Estimates, from a fitted model

# ML-estimated bulk modulus [GPa]
Cd7TeS3Se3 is 54
VCrNi intermetallic is 190
Al0.4Fe0.6O2H is 154
Ta2Cl is 79
iron titanium oxide (Fe5Ti5O17) is 197
YF2 (yttrium difluoride) is 85
barium scandium nitride (BaScN3) is 88
SiAsS is 20.9
Ti0.2Zr0.8 intermetallic is 89
Rb2I6Se is 13.6
LiYb intermetallic is 17.8
YAlAg2 intermetallic is 86
europium manganese silicide (EuMnSi3) is 88
Ba4Ge2O7(OH)2 is 66
Cd0.92Mg0.08 is 47.6
tin copper oxide (Sn0.8Cu0.2O2) is 183
Sr2Al10O17 is 122
rubidium cobalt bromide (RbCo2Br5) is 13.9
Sr3Cr2(GeO4)3 is 131
SFe2O6 is 93
KRbV2O6 is 28.0
Cu4S10Sb5 is 42.8
lanthanum cobalt bismuth antimonide (La4Co4Bi0.02Sb0.98) is 54
TiCu2 intermetallic is 134